Formula, Method, Remark, Electron barrier [eV]
amorphous Hf0.8Al0.2O1.38N0.35 on 3C-SiC, ML-r2SCAN with hybrid band edges, a learned potential made the glass; this method failed a lab check, 1.99
amorphous AlPO4 on SiGe, ML-r2SCAN with hybrid band edges, a learned potential made the glass; this method failed a lab check, 3.57
amorphous Hf0.6Ca0.4O1.6 on 4H-SiC, ML-r2SCAN with hybrid band edges, a learned potential made the glass; this method failed a lab check, 0.50
Ta0.8Mg0.2O2.2–InP interface, ML-r2SCAN with hybrid band edges, a learned potential made the glass; this method failed a lab check, 2.05